Surrogate-model predictions (not simulated directly).

| Crystal | Space group | Case | Functional | Remark | Result |
|---|---|---|---|---|---|
| Rb2Ti4H3F21 | P-1, #2 | - | ML-r2SCAN and HSE06 | - | static dielectric constant 6.8 |
| ScZnIn | F-43m, #216 | - | ML-r²SCAN | - | plasma energy ħω_p 1.46 eV |
| CaGe4O9 | P321 | (03-32) surface | an ML model of the study of adsorption in HSE06 (starting from r2SCAN's structures) | - | H adsorption energy (HSE06) -0.53 eV |
| Mg4ZnSe5 | Cmc21 | - | ML-r2SCAN, quasi-harmonic to first order | - | average linear CTE at room temperature (r2SCAN) 6.2 ×10⁻⁶ K⁻¹ |
| TlScTe2 (0001) | R-3m, #166 | - | ML-r²SCAN | - | IP 3.54 eV |
| Mg5I2O12 | P1, #1 | - | ML-r²SCAN | - | predicted band gap Eg 2.95 eV |
| RbKLiAlF6 | Pnma, #62 | - | ML-r²SCAN | - | effective mass (holes) 14.2 mₑ |
| KSb(SO4)2 | C2/m | - | ML-r²SCAN | without LO-TO splitting | highest-frequency Γ mode without LO–TO splitting 1277 cm-1 |